crystal, symmetry, theory, remark, result
H8Hg4NaO4Y, C2/c, ML-r2SCAN and r2SCAN+rVV10, -, static dielectric constant 10.1
Imm2 Cu2GeTe3(010) on Cmme Pb2OClF(010), -, ML-r2SCAN+rVV10 with HSE06 band edges, this method failed a lab check, n-type Schottky barrier 0.77 eV
Pa2PbPd2S6(1-21) slab, P-1, ML-r2SCAN meta-GGA, -, ionization potential 5.25 eV
Pb/ZnO (000-1) Schottky contact, -, ML-r2SCAN meta-GGA, -, interface energy 0.80 J m-2